- Tl(0001) on KCl(001) (rock salt structure): ML-r2SCAN+rVV10 with HSE06 band edges Schottky barrier Φ_n 2.54 eV
- Au (111) on orthorhombic perovskite-type CaSnO3 (001): ML-r2SCAN+rVV10 with HSE06 band edges Schottky barrier Φ_n 1.32 eV
- Zr (0001) on ZrO2 (001) (baddeleyite type): ML-r2SCAN+rVV10 with HSE06 band edges Schottky barrier Φ_n 0.85 eV
- Ga (010) on fluorite-type CeO2 (111): ML-r2SCAN+rVV10 with HSE06 band edges Schottky barrier Φ_n 0.76 eV
- Zn (0001) on Ga2O3 (11−20) (corundum type): ML-r2SCAN+rVV10 with HSE06 band edges Schottky barrier Φ_n 0.21 eV
- Os (0001) on fluorite-type SrF2 (111): ML-r2SCAN+rVV10 with HSE06 band edges Schottky barrier Φ_n 3.80 eV
- Ir (001) on orthorhombic perovskite-type YAlO3 (010): ML-r2SCAN+rVV10 with HSE06 band edges Schottky barrier Φ_n 4.30 eV
- Bi (0001) on zircon-type ZrSiO4 (101): ML-r2SCAN+rVV10 with HSE06 band edges Schottky barrier Φ_n 3.45 eV
- Na (110) on β-YF3-type YF3 (001): ML-r2SCAN+rVV10 with HSE06 band edges Schottky barrier Φ_n 2.40 eV
- Ta(110) on YAlO3(100) (orthorhombic perovskite structure): ML-r2SCAN+rVV10 with HSE06 band edges Schottky barrier Φ_n 2.71 eV
- Ti (0001) on lithium niobate-type LiTaO3 (11−20): ML-r2SCAN+rVV10 with HSE06 band edges Schottky barrier Φ_n 0.86 eV
- Ti (0001) on orthorhombic perovskite-type CaTiO3 (001): ML-r2SCAN+rVV10 with HSE06 band edges Schottky barrier Φ_n -0.03 eV
- Sn (100) on La-ended X1 oxyorthosilicate-type La2SiO5 (010): ML-r2SCAN+rVV10 with HSE06 band edges Schottky barrier Φ_n 2.42 eV
- Pt (111) on rock salt-type NaCl (110): ML-r2SCAN+rVV10 with HSE06 band edges Schottky barrier Φ_n 3.46 eV
- Ag (111) on wolframite-type MgWO4 (010): ML-r2SCAN+rVV10 with HSE06 band edges Schottky barrier Φ_n 0.97 eV
- Cu (001) on Mg-ended cubic perovskite-type KMgF3 (001): ML-r2SCAN+rVV10 with HSE06 band edges Schottky barrier Φ_n 4.51 eV
- Cu (111) on orthorhombic perovskite-type LaScO3 (100): ML-r2SCAN+rVV10 with HSE06 band edges Schottky barrier Φ_n 2.44 eV
- Au (111) on litharge-type PbO (001): ML-r2SCAN+rVV10 with HSE06 band edges Schottky barrier Φ_n 1.05 eV
- Au (111) on rock salt-type ScN (001): ML-r2SCAN+rVV10 with HSE06 band edges Schottky barrier Φ_n 0.18 eV
- Pt (001) on rock salt-type NaCl (110): ML-r2SCAN+rVV10 with HSE06 band edges Schottky barrier Φ_n 3.14 eV
- Al (111) on ZrO2 (210) (polar orthorhombic hafnia type): ML-r2SCAN+rVV10 with HSE06 band edges Schottky barrier Φ_n 1.32 eV
- Pb (111) on rutile-type SnO2 (110): ML-r2SCAN+rVV10 with HSE06 band edges Schottky barrier Φ_n -0.46 eV
- Mg(0001) on Y2SiO5(−111) (X2 oxyorthosilicate structure): ML-r2SCAN+rVV10 with HSE06 band edges Schottky barrier Φ_n 1.89 eV
- Ir (001) on In2O3 (11−20) (corundum type): ML-r2SCAN+rVV10 with HSE06 band edges Schottky barrier Φ_n -0.24 eV
- CuZn (110) on rock salt-type KCl (001): ML-r2SCAN+rVV10 with HSE06 band edges Schottky barrier Φ_n 3.38 eV
- Pd (111) on orthorhombic perovskite-type LaInO3 (010): ML-r2SCAN+rVV10 with HSE06 band edges Schottky barrier Φ_n 2.51 eV
- Zn (0001) on SrO-ended cubic perovskite-type SrTiO3 (001): ML-r2SCAN+rVV10 with HSE06 band edges Schottky barrier Φ_n 0.80 eV
- Na (110) on SiO2 (110) (rutile type): ML-r2SCAN+rVV10 with HSE06 band edges Schottky barrier Φ_n 2.33 eV
- Ru (0001) on SrO-ended cubic perovskite-type SrTiO3 (001): ML-r2SCAN+rVV10 with HSE06 band edges Schottky barrier Φ_n 1.31 eV
- Os (0001) on wurtzite-type GaN (10−10): ML-r2SCAN+rVV10 with HSE06 band edges Schottky barrier Φ_n 1.50 eV
- Au(111) on SrHfO3(001) (orthorhombic perovskite structure): ML-r2SCAN+rVV10 with HSE06 band edges Schottky barrier Φ_n 2.86 eV
- Ni (001) on BaO-ended cubic perovskite-type BaSnO3 (001): ML-r2SCAN+rVV10 with HSE06 band edges Schottky barrier Φ_n -0.28 eV